Machine-learning estimates, not calculations

ML-estimated r2SCAN+rVV10 gives gallium nitride (10$\bar{1}$0) [P6$_{3}$mc] with a Pt$_{3}$Si(110) [C2/m] overlayer (remark: this method failed a lab check: work of separation) a work of interfacial separation of 2.51 J/m^2. ML-estimated r2SCAN+rVV10 gives Y$_{3}$GaO$_{6}$(110) [Cmc2$_{1}$] with a Mg$_{2}$PN$_{3}$(100) [Cmc2$_{1}$] overlayer a work of interfacial separation of 1.44 J/m^2. ML-estimated r2SCAN+rVV10 gives P-4m2 InGaAs2(100) [zincblende (110)] on Cmcm SnSe(010) a work of interfacial separation of 0.42 J/m^2. ML-estimated r2SCAN+rVV10 gives sodium phosphide (10$\bar{1}$0) [P6$_{3}$/mmc] with a Mg$_{4}$Nb$_{2}$O$_{9}$(0001) [P$\bar{3}$c1] overlayer a work of interfacial separation of 1.63 J/m^2.